Formula & Space group & System & Method & Ionization potential (IP) [eV] \\
\hline
CsCdAs & P4/nmm & (111) surface & ML-r2SCAN & 2.7 \\
ThHf₂(CN₂)N₃ & C2/m, no. 12 & (001)-oriented surface & ML-r2SCAN & 4.8 \\
CdGe₂S₅ & Cmce, no. 64 & (001)-oriented surface & ML-r2SCAN & 6.5 \\
KSbBrF3 & P-1 & (1-10) surface & ML-r2SCAN+rVV10 & 6.4 \\
Na₂CdSiSe₄ & Pmn2₁, no. 31 & (010)-oriented surface & ML-r2SCAN+rVV10 & 5.0 \\
AgMgF5 & Imma & (011) surface & ML-r2SCAN & 9.1 \\
CuRhO2 & P63/mmc & (10-10) surface & ML-r2SCAN+U & 5.1 \\
InSbBr6 & C2 & (101) surface & ML-r2SCAN & 6.8 \\